Rough figures, taken from calculations and perturbed at random

At the approximate HSE06 hybrid DFT level, the Y-Zr pair (Y_Hf–Zr_Hf) in ferroelectric orthorhombic hafnium oxide shows an E_b (E_F at the CBM, > 0 is attractive) of -0.25 eV.